Surrogate-model predictions

Calculations on a C atom occupying an O site paired with substitutional Cu on the Si sublattice in α-quartz SiO2 with ML-estimated HSE06 yield a binding energy for E_F pinned at mid-gap of 4.09 eV.
Calculations on Fe on Hf's site next to Si on Hf's site in zircon-type HfSiO4 with ML-HSE06 yield a binding energy (positive if they attract) (Fe_Hf(-1) + Si_Hf(0) → Fe_Hf–Si_Hf(-1)) of 0.24 eV.
With estimated HSE06, we obtain for the Lu_Hf-Y_Hf complex in HfO2 [Pca21] a Fermi-level-dependent binding energy at mid-gap of -0.16 eV.
Calculations on an As_Ga substitution next to Cl on the O site in monoclinic Ga2O3 with ML-HSE06 yield a complex binding energy, As_Ga(+2) + Cl_O(+1) → As_Ga–Cl_O(+3) of -1.03 eV.
Calculations on S occupying one N site and interstitial K side by side in bulk hexagonal BN with estimated HSE06 yield a binding energy (attraction positive) for S_N(+1) + K_i(+1) → S_N–K_i(+2) of -1.11 eV.
With ML-HSE06, we obtain for a complex of Sc on the Hf site and a Mn interstitial in Hf0.5Zr0.5O2 in hafnia's polar orthorhombic form, with Hf and Zr in alternate (001) planes a complex binding energy, Sc_Hf(-1) + Mn_i(+4) → Sc_Hf–Mn_i(+3) of 1.24 eV.
Calculations on Cl on O's site next to Zr on Ge's site in quartz-type GeO2 with estimated HSE06 yield a complex binding energy for total charge +2 of 0.1 eV.
With surrogate HSE06, we obtain for Ti on Si's site next to Zr on Si's site in beta-Si3N4 a binding energy of the -1 complex of 0.21 eV.
Calculations on a nearest-neighbor pair of Ga on the Al site and Fe substituting for Al in wurtzite AlN with ML-HSE06 yield a pair binding energy for a Fermi level at the conduction band's bottom of -0.01 eV.
Calculations on the nearest-neighbour configuration of one S atom in place of a host Se atom and the Te-on-Se substitution in bulk 2H-WSe2 with ML-predicted HSE06 yield a fixed-charge binding energy for S_Se(0) + Te_Se(0) → S_Se–Te_Se(0) of 0 eV.
With estimated HSE06, we obtain for an extra Cu atom between lattice sites adjacent to Ti on the Zr sublattice in monoclinic ZrO2 a binding energy (positive if they attract) (Fermi level at the host's own trapped hole's level) of 0.25 eV.
Calculations on a complex of substitutional Si on the Sr sublattice and a Zr_Sr substitution in tetragonal SrTiO3 with ML-predicted HSE06 yield a binding energy for all-neutral constituents of 0.18 eV.
With estimated HSE06, we obtain for the first-neighbour pair formed by Mo on the Zn sublattice and Nb occupying one Zn site in cubic ZnS a binding energy when E_F lies at the conduction band's bottom of -0.17 eV.
Calculations on the Ga_Mo-Nb_Mo pair in 2H-MoS2 [P63/mmc] with surrogate HSE06 yield a binding energy (positive if they attract) (Ga_Mo(-1) + Nb_Mo(-1) → Ga_Mo–Nb_Mo(-2)) of -0.46 eV.
With ML-predicted HSE06, we obtain for Si on In's site next to interstitial Cu in zinc-blende InP a binding energy (positive if they attract) (Fermi level at the valence band's top) of -0.26 eV.
With ML-HSE06, we obtain for In on Al's site next to P on Al's site in θ-Al2O3 a binding energy of the complex formed via In_Al(0) + P_Al(0) → In_Al–P_Al(0) of 0.24 eV.